Estimated by a model fitted to DFT

formula & method & remark & result \\
\hline
Bi(0001) on Mo2B(101) (CuAl2 structure) & ML-r2SCAN+rVV10 & this method has passed no lab check, and failed one on pairs that react & ideal work of separation (W_sep) 1.9 J/m² \\
D022 NbGa₃(001)/cubic potassium chloride (100) interface & ML-r2SCAN+rVV10 & this method failed a lab check: work of separation & separation work 0.4 J/m² \\
hexagonal Ti₂GaC(0001)/hexagonal SrP(10-10) interface & ML-r2SCAN+rVV10 & this method failed a lab check: work of separation & separation work 2.6 J/m² \\
rutile iridium oxide (100)/B2 TiRe(100) interface & ML-r2SCAN+rVV10 & - & separation work 5.4 J/m² \\
NaTl-type LiGa(110)/tetragonal lanthanum oxyfluoride (001) interface & ML-r2SCAN+rVV10 & this method failed a lab check: work of separation & separation work 0.9 J/m² \\
hexagonal zinc sulfide (10-10) [4H polytype]/ε-GaSe(0001) interface & ML-r2SCAN+rVV10 & - & separation work 0.3 J/m² \\
hexagonal Hf₅Al₃N(10-10)/C40 niobium digermanide (10-10) interface & ML-r2SCAN+rVV10 & - & separation work 2.9 J/m² \\
Cmcm CaAg(111) on P-4m2 AlInAs2(100) [zincblende (110)] & ML-r2SCAN+rVV10 & this method failed a lab check: work of separation & separation work 1.3 J/m² \\
tetragonal titanium trialuminide (001)/perovskite yttrium scandate (100) interface & ML-r2SCAN+rVV10 & this method failed a lab check: work of separation & separation work 1.8 J/m² \\
P6/mmm YSi2(10-11) on P-43m Cu3NbSe4(110) & ML-r2SCAN+rVV10 & this method failed a lab check: work of separation & separation work 0.9 J/m² \\
tetragonal MnIr(112)/hexagonal Mo₂GaC(10-10) interface & ML-r2SCAN+rVV10 & - & separation work 3 J/m² \\
AlB2-type yttrium disilicide (10-11)/β′-TaRu(111) interface & ML-r2SCAN+rVV10 & - & separation work 3.8 J/m² \\